Estimates for ideal, clean interfaces

compound & functional & remark & work of separation [J/m²] \\
\hline
hexagonal WN(10$\bar{1}$0)/413 MAX phase AlTi$_{4}$N$_{3}$(0001) & ML-estimated r²SCAN+rVV10 & - & 4.95 \\
polar orthorhombic ZrO$_{2}$(110)/orthorhombic Si$_{2}$N$_{2}$O(110) & ML-estimated r²SCAN+rVV10 & - & 2.63 \\
tetragonal Ba$_{3}$SiO$_{5}$(110)/orthorhombic MgGeN$_{2}$(010) & ML-estimated r²SCAN+rVV10 & - & 1.66 \\
P4/nmm BiOF(001) on C2/c CaGa4O7(110) & ML-estimated r²SCAN+rVV10 & - & 1.15 \\
bcc Cr(111)/trigonal MgI$_{2}$(0001) & ML-estimated r²SCAN+rVV10 & this method failed a lab check: work of separation & 0.44 \\
rhombohedral KPrO$_{2}$(10$\bar{1}$4)/scheelite-type SrZnF$_{4}$(112) & ML-estimated r²SCAN+rVV10 & - & 0.98 \\
cubic LuPd(110)/orthorhombic Ca$_{3}$GeO(121) & ML-estimated r²SCAN+rVV10 & this method failed a lab check: work of separation & 1.24 \\
cubic LaMg(110)/cubic Li$_{2}$S(110) & ML-estimated r²SCAN+rVV10 & this method failed a lab check: work of separation & 1 \\
P6/mmm YCo5(0001) on P63/mmc V2GaC(0001) & ML-estimated r²SCAN+rVV10 & - & 5.26 \\
cubic CaS(100)/cubic Cu$_{3}$TaS$_{4}$(100) & ML-estimated r²SCAN+rVV10 & - & 0.9 \\
Ce(001)/B-ended NbB$_{2}$(0001) interface & ML-estimated r²SCAN+rVV10 & this method has passed no lab check, and failed one on pairs that react & 4.51 \\
hexagonal Sc$_{5}$Ge$_{3}$(10$\bar{1}$0)/hexagonal Ti(10$\bar{1}$1) & ML-estimated r²SCAN+rVV10 & - & 3.54 \\
delafossite PtCoO$_{2}$(01$\bar{1}$2)/MAX-phase V$_{2}$GaC(0001) & ML-estimated r²SCAN+rVV10 & - & 4.68 \\
I4/mcm Cr5B3(001) on Pm-3m LaCd(100) & ML-estimated r²SCAN+rVV10 & - & 3.61 \\
Cmmm Nb5B6(010) on F-43m HfPdSn(100) & ML-estimated r²SCAN+rVV10 & this method failed a lab check: work of separation & 3.34 \\
Zn(0001)/Si-ended Mo$_{5}$Si$_{3}$(110) interface & ML-estimated r²SCAN+rVV10 & this method has passed no lab check, and failed one on pairs that react & 1.82 \\
Pb(001)/YVO$_{4}$(110) interface & ML-estimated r²SCAN+rVV10 & this method failed a lab check: a work of adhesion's change between two substrates & 0.4 \\
hexagonal MnAs(10$\bar{1}$0)/orthorhombic Ag$_{2}$BaSnS$_{4}$(001) & ML-estimated r²SCAN+rVV10 & this method failed a lab check: work of separation & 0.66 \\
P-3m1 NiTe2(0001) on P4/mbm Ta3B2(100) & ML-estimated r²SCAN+rVV10 & - & 2.23 \\
monoclinic Ga$_{2}$Se$_{3}$(010)/tetragonal CuAlS$_{2}$(101) & ML-estimated r²SCAN+rVV10 & - & 0.47 \\
WC-type ZrTe(11$\bar{2}$0)/cubic CaO(100) & ML-estimated r²SCAN+rVV10 & this method failed a lab check: work of separation & 0.74 \\
cubic Laves phase MgCu$_{2}$(111)/hexagonal BN(0001) & ML-estimated r²SCAN+rVV10 & this method failed a lab check: work of separation & 0.59 \\
cubic LiZn(100)/orthorhombic RuP$_{2}$(101) & ML-estimated r²SCAN+rVV10 & this method failed a lab check: work of separation & 2.49 \\
body-centered cubic K(111)/trigonal TiSe$_{2}$(0001) & ML-estimated r²SCAN+rVV10 & - & 1.2 \\
orthorhombic CuTe(001)/cubic TaIr$_{3}$(111) & ML-estimated r²SCAN+rVV10 & - & 1.63 \\
orthorhombic LaRh(001)/cubic BP(110) & ML-estimated r²SCAN+rVV10 & this method failed a lab check: work of separation & 2.09 \\
monoclinic As$_{2}$Te$_{3}$(001)/rhombohedral perovskite PrAlO$_{3}$(01$\bar{1}$2) & ML-estimated r²SCAN+rVV10 & - & 0.71 \\
Cu$_{3}$Au(111)/PdCoO$_{2}$(01$\bar{1}$2) interface & ML-estimated r²SCAN+rVV10 & this method has passed no lab check, and failed one on pairs that react & 1.95 \\
palmierite-type Sr$_{3}$V$_{2}$O$_{8}$(0001)/1:2 ordered perovskite Ba$_{3}$MgNb$_{2}$O$_{9}$(0001) & ML-estimated r²SCAN+rVV10 & - & 1.83 \\
MgCu2-type YPt$_{2}$(110)/orthorhombic Ca$_{2}$SnO$_{4}$(101) & ML-estimated r²SCAN+rVV10 & this method failed a lab check: work of separation & 1.59 \\
Ag(001)/AlF$_{3}$(11$\bar{2}$0) interface & ML-estimated r²SCAN+rVV10 & this method failed a lab check: a work of adhesion's change between two substrates & 0.31 \\
Au(111)/LaB$_{6}$(111) interface & ML-estimated r²SCAN+rVV10 & this method has passed no lab check, and failed one on pairs that react & 1.41 \\